| crystal | space group | theory | surface energy γ [J m⁻²] |
|---|---|---|---|
| K4 Na2 O15 Si6(22-1) slab | C2/c | ML-r2SCAN | 0.74 |
| Au4 Ge1 Mg5(113) slab | P4/mmm | ML-r2SCAN | 0.88 |
| S2 Zr5(110) slab | C2/c | ML-r2SCAN | 1.52 |
| Ba1 Mn1 N3 Ta1(001) slab | Cc | ML-r2SCAN | 1.08 |